Estimates, from a fitted model

# ML-estimated band gap energy [eV]; ML-estimated shear modulus [gigapascals]; ML-estimated thermal conductivity [W/(m K)]
KS4SiSm | 3.44 15.6 1.19
AsOOs | 1.51 126 14.4
Mn2O7Pr2 (Fd-3m, #227) | 1.56 93 3.77
LaLuS2O | 2.83 41.9 1.93
Li2Se4SnSr | 2.25 17.4 1.42
Yb3Ga5O12 | 3.70 84 5.9
Li0.14Zn0.86Ge1.2Ga0.8N3 (P6_3mc, #186) | 3.13 96 13.5
BaScSe6Sn2 (Pmc2_1, #26) | 1.25 19.4 0.55
Lu2Si1.8Ge0.2O7 | 6.86 73 4.71
Ba1.94Sr0.06NdNbO6 | 3.87 56 1.76
Ga3SiTl3Se8 | 2.14 12.9 0.441
Zn0.5Ni0.5SnO3 | 3.01 75 5.5
Sr3As1.06N0.582Cs0.388O0.05 | 0.59 17.0 0.74
HPbC1.8Zr0.2SN3 | 3.18 12.6 1.30
Cu3As0.63Si0.37S4 | 1.38 32.5 1.89
MoAsH3O7 | 3.80 17.4 2.18